{"compound": "non-crystalline S55Sn45", "method": "ML-r2SCAN+D3", "remark": "a learned potential made the glass", "formation energy [eV/atom]": -0.33}